Estimates, from a fitted model

Columns: ML-estimated Debye temperature θ_D [K]; ML-estimated modulus of elasticity [GPa]
Nd4Sr1.24Sc0.31Co1.25Ge4: 265, 97
YbNb2S: 266, 144
Ca2Os2F7: 307, 85
Ba0.92O4Sb9.07Sn2.93: 206, 55
Pr2Hf3Si5: 372, 188
Gd6CdS10: 273, 86
Re2Ge6Mo3P3C4: 501, 318
LiCu2P1.4Si0.6: 380, 114
AgKO2Zn: 246, 52
Tb2Zr2O7: 521, 231
Sb2Te2.6S0.4: 173, 48.0
MgMnO2: 672, 209
HoPd2Tl: 195, 88
Eu(Sb3Re)4: 240, 127
MnSiSb2: 234, 64
GdCo3: 266, 115
Ga2Rh: 356, 174
Mn2YSe2Fe2O4: 321, 106
cubic Hg17Te15 (Pm-3m): 134, 42.2
Na2Ti2P2O: 341, 84
V0.8Nb0.2FeSb: 350, 168
Ga21.3Si24.7Rh8: 412, 164
Fe2As3: 406, 190
Ba0.55Sr0.45Pb3: 128, 45.7
tetragonal CeNbS (P4/nmm): 271, 123
Ba3AlSb3: 182, 44.5
Y3Cr5O12: 629, 245
Nb5Al4: 464, 253
NdSbPd2: 193, 74
YbAgIr4: 243, 207
Sr2Al1.4Au7.6: 167, 71
Sr3FeRhO6: 392, 152